## gamma-Mg₂GeO₄, nitrogen-for-oxygen substitution
ML-HSE06 results
remark: further charges may be stable
(0/1-) defect level below the bottom of the conduction band: 2.04 eV

## CuBaPOS₂ in P2₁/m, fluorine-for-oxygen substitution
ML-HSE06 results
remark: further charges may be stable
(0/1-) defect level below the bottom of the conduction band: 1.65 eV

## Sc₂YLaO₆ in Pmc2₁, lanthanum interstitial
ML-HSE06 results
remark: further charges may be stable
(0/1-) defect level below the bottom of the conduction band: 0.72 eV

## AlGaSr₂Se₅ in Cmc2₁, zinc-for-aluminum substitution
ML-r²SCAN+rVV10 with HSE06 band edges results
remark: further charges may be stable
(0/1-) defect level below the bottom of the conduction band: 1.83 eV

## CuTl2AsS2 in I-4m2, As on S's site
ML-DD-RSH-CAM results
remark: further charges may be stable
(0/1-) defect level below the bottom of the conduction band: 0.22 eV

## Li₂O₂ in P6₃/mmc, carbon-for-oxygen substitution
ML-HSE06 results
remark: further charges may be stable
(0/1-) defect level below the bottom of the conduction band: 0.85 eV

## P₄ON₆ in Pnnm, bromine-for-oxygen substitution
ML-DD-RSH-CAM results
remark: further charges may be stable
(0/1-) defect level below the bottom of the conduction band: 3.58 eV

## MgH₃SClO₉ in P2₁/m, molybdenum-for-magnesium substitution
ML-r²SCAN with HSE06 band edges results
remark: further charges may be stable
(0/1-) defect level below the bottom of the conduction band: 1.69 eV

## Ba2OTe in P4/nmm, N on O's site
ML-r²SCAN+rVV10 with HSE06 band edges results
remark: further charges may be stable
(0/1-) defect level below the bottom of the conduction band: 0.75 eV

## MoWTe₂Se₂ in P6̄m2, nitrogen-for-selenium substitution
ML-r²SCAN+rVV10 with HSE06 band edges results
remark: further charges may be stable
(0/1-) defect level below the bottom of the conduction band: 0.59 eV

## WSeS in P6₃mc, missing sulfur atom
ML-HSE06 results
remark: further charges may be stable
(0/1-) defect level below the bottom of the conduction band: 0.35 eV

## Ag6W3O8(TeO3)4 in C2/c, N on O's site
ML-r²SCAN with HSE06 band edges results
remark: further charges may be stable
(0/1-) defect level below the bottom of the conduction band: 2.85 eV

## Si₂N₂O in Cmc2₁, gallium-for-silicon substitution
ML-HSE06 results
remark: further charges may be stable
(0/1-) defect level below the bottom of the conduction band: 5.63 eV

## β-NaFeO2-type CdGeN₂, manganese-for-nitrogen substitution
ML-HSE06 results
remark: further charges may be stable
(0/1-) defect level below the bottom of the conduction band: 0.17 eV

## Al₅As₃S₃ in Pmm2, nickel-for-arsenic substitution
ML-r²SCAN with HSE06 band edges results
remark: further charges may be stable
(0/1-) defect level below the bottom of the conduction band: 1.57 eV

## BaCa2Zn6As6 in I-4, Zn on Ba's site
ML-r²SCAN with HSE06 band edges results
remark: further charges may be stable
(0/1-) defect level below the bottom of the conduction band: 0.32 eV

## Cu2CdSiTeSe3 in Cm, In on Cd's site
ML-DD-RSH-CAM results
remark: further charges may be stable
(0/1-) defect level below the bottom of the conduction band: 0.15 eV

## AlBeLa₃S₇ in P6₃, iron-for-lanthanum substitution
ML-r²SCAN with HSE06 band edges results
remark: further charges may be stable
(0/1-) defect level below the bottom of the conduction band: 1.94 eV

## Nb₃Cu₇Cs₂Te₁₂ in Imm2, missing tellurium atom
ML-DD-RSH-CAM results
remark: further charges may be stable
(0/1-) defect level below the bottom of the conduction band: 0.26 eV

## ordered AlSb₀.₁₂₅As₀.₈₇₅ in F4̄3m, carbon-for-arsenic substitution
ML-r²SCAN with HSE06 band edges results
remark: further charges may be stable
(0/1-) defect level below the bottom of the conduction band: 1.56 eV

## Bi₃Mg₃La in R3̄, hydrogen interstitial
ML-r²SCAN+rVV10 with HSE06 band edges results
remark: further charges may be stable
(0/1-) defect level below the bottom of the conduction band: 0.83 eV

## Ga₂SiSe in I4̄2d, silver-for-gallium substitution
ML-HSE06 results
remark: further charges may be stable
(0/1-) defect level below the bottom of the conduction band: 1.27 eV

## Cs2RbGaO3 in C2/m, Sn on Ga's site
ML-r²SCAN with HSE06 band edges results
remark: further charges may be stable
(0/1-) defect level below the bottom of the conduction band: 0.90 eV

## InZnAgTe₃ in Cm, lithium-for-zinc substitution
ML-r²SCAN+rVV10 with HSE06 band edges results
remark: further charges may be stable
(0/1-) defect level below the bottom of the conduction band: 1.00 eV

## MoTe2 in P63/mmc, Nd on Mo's site
ML-r²SCAN+rVV10 with HSE06 band edges results
remark: further charges may be stable; 4f levels left out
(0/1-) defect level below the bottom of the conduction band: 0.79 eV

## SnLi₃NaO₄ in I4₁/a, nitrogen-for-oxygen substitution
ML-HSE06 results
remark: further charges may be stable
(0/1-) defect level below the bottom of the conduction band: 1.81 eV

## BeSiAsP in I2₁2₁2₁, carbon-for-phosphorus substitution
ML-r²SCAN with HSE06 band edges results
remark: further charges may be stable
(0/1-) defect level below the bottom of the conduction band: 1.47 eV

## K₂TeO₃ in P3̄, hydrogen interstitial
ML-DD-RSH-CAM results
remark: further charges may be stable
(0/1-) defect level below the bottom of the conduction band: 1.86 eV

## C8H8O2S2 in P-1, C vacancy
ML-HSE06 results
remark: further charges may be stable
(0/1-) defect level below the bottom of the conduction band: 0.92 eV

## Zr₃N₄ in I4̄3d, erbium-for-zirconium substitution
ML-r²SCAN with HSE06 band edges results
remark: further charges may be stable; 4f levels left out
(0/1-) defect level below the bottom of the conduction band: 1.63 eV

## MgZn3O4 in P-43m, N on O's site
ML-r²SCAN with HSE06 band edges results
remark: further charges may be stable
(0/1-) defect level below the bottom of the conduction band: 1.07 eV

## Pt₂GeS₆ in C2/m, missing platinum atom
ML-r²SCAN+rVV10 with HSE06 band edges results
remark: further charges may be stable
(0/1-) defect level below the bottom of the conduction band: 0.65 eV